- MoLaN3 (space group Pmc21, No. 26): ML-r2SCAN hole effective mass mh* 1.30 m_0
- ScLiI4 (space group C2/m, No. 12): ML-r2SCAN+rVV10 hole effective mass mh* 0.87 m_0